Estimates, from a fitted model

For each compound: ML-estimated energy gap [eV]; ML-estimated bulk modulus [GPa]
LiMgZn2Ge2Sb5 = 0.64 46.4
rubidium indium cadmium selenide (RbIn5Cd4Se12) = 1.70 27.9
Sr3Bi2S4O2 = 1.49 52
LiLuO2 = 6.21 110
Be3As1.8N0.2 = 1.24 87
CH6NSn0.25O0.75I3 = 1.74 10.6
Al3N2O = 5.61 185
RbLi0.96Na0.04Zn2O3 = 3.42 76